Within ML-HSE06 on a learned potential's paths, S vacancy (Vac$_\text{S}$) diffusion in Bi$_{2}$Te$_{2}$S [R$\bar{3}$m] (ion charge: -2, path: the easiest) is found to have a migration barrier of 1.5 eV.
Sr vacancy (Vac$_\text{Sr}$) diffusion in SrCa$_{2}$F$_{6}$ [P$\bar{6}$] (ion charge: 2, path: the easiest) was studied in ML-r2SCAN+rVV10 on a learned potential's paths, where its migration barrier equals 1.8 eV.
Within ML-HSE06 on a learned potential's paths, O migration by the vacancy mechanism in Mg3VO4 [Fmm2] (charge: -2, path: the easiest) is found to have a migration barrier of 2.3 eV.
Within ML-r2SCAN on a learned potential's paths, Ga vacancy (Vac$_\text{Ga}$) diffusion in Mg$_{3}$Ga$_{9}$As$_{11}$ [R3m] (ion charge: 2, path: the easiest) is found to have a migration barrier of 1.5 eV.
O migration by the vacancy mechanism in Mo3O4 [R-3] (path: the easiest) was studied in ML-r2SCAN on a learned potential's paths, where its migration barrier equals 1.5 eV.
Within ML-r2SCAN+rVV10 on a learned potential's paths, Sr vacancy (Vac$_\text{Sr}$) diffusion in SrLa$_{2}$O$_{4}$ [C2/m] (ion charge: 2, path: the easiest) is found to have a migration barrier of 0.9 eV.
O vacancy (Vac$_\text{O}$) diffusion in ordered SnZr$_{0.25}$Ti$_{0.75}$O$_{3}$ [I4mm] (ion charge: -2, path: the easiest) was studied in ML-r2SCAN on a learned potential's paths, where its migration barrier equals 0.7 eV.
Ba vacancy (Vac$_\text{Ba}$) diffusion in BaZr$_{7}$NiO$_{16}$ [P$\bar{1}$] (ion charge: 2, path: the easiest) was studied in ML-HSE06 on a learned potential's paths, where its migration barrier equals 2.0 eV.